# Estimates from a network trained on simulations for possibly hypothetical materials (not calculations)

When rhombohedral ThHSeAg (space group R3m, rhombohedral) is calculated with ML-hybrid DFT (HSE06), the estimated band-gap energy is 1.0 eV.
When hexagonal intermetallic CoMg (space group P6/mmm, hexagonal) is calculated with ML-hybrid DFT (HSE06), the estimated band-gap energy is 0.0 eV.
When cubic LuSI (space group F-43m, cubic) is calculated with ML-hybrid DFT (HSE06), the estimated band-gap energy is 3.4 eV.
We ran ML-G0W0 with spin-orbit coupling on orthorhombic zinc tin antimonide (space group Pna2<sub>1</sub>, orthorhombic) and found that its estimated band-gap energy is 0.4 eV.
We ran ML-GW (G0W0@r2SCAN) on Fr3Sb2Br9 (space group P3m1) and found that its estimated band-gap energy is 3.3 eV.
We ran ML-hybrid DFT (HSE06) on V3O4F2 (space group C2) and found that its estimated band-gap energy is 1.4 eV.
We ran ML-hybrid DFT (HSE06) on monoclinic Ba<sub>2</sub>(SO<sub>4</sub>)<sub>2</sub>·H<sub>2</sub>O (space group C2, monoclinic) and found that its estimated band-gap energy is 7.4 eV.
When trigonal Ba<sub>4</sub>Ag<sub>2</sub>As<sub>2</sub>SeO (space group P-3m1, trigonal) is calculated with ML-G0W0 with spin-orbit coupling, the estimated band-gap energy is 1.1 eV.